Estimated by a model fitted to DFT

estimated r2SCAN+rVV10 gives Fd-3m MgCu2(100) on Pm-3m LaSn3(110) a work of separation W_sep of 1.98 J/m^2.
estimated r2SCAN+rVV10 predicts that a Ba2Nb5O9 (001)/Ni3Se2 (10-11) junction has a work of separation W_sep of 1.29 J/m^2.
estimated r2SCAN+rVV10 gives a NbPd3 (001)/Co2AlSi2 (0001) junction a work of separation W_sep of 4.04 J/m^2.
estimated r2SCAN+rVV10 gives Fm-3m Ag(111) on P42/mnm RuO2(100) a work of separation W_sep of 1.27 J/m^2.
estimated r2SCAN+rVV10 predicts that Pnma SrNbO3(010) on Fm-3m NbN(100) has a work of separation W_sep of 1.73 J/m^2.
estimated r2SCAN+rVV10 gives a ZrSiO4 (110)/LuPO4 (110) junction a work of separation W_sep of 1.26 J/m^2.
estimated r2SCAN+rVV10 predicts that a WP2 (010)/Rh (100) junction has a work of separation W_sep of 4.19 J/m^2.
estimated r2SCAN+rVV10 gives Pm-3m NdZn(110) on Fd-3m C(100) (remark: this method failed a lab check: work of separation) a work of separation W_sep of 3.38 J/m^2.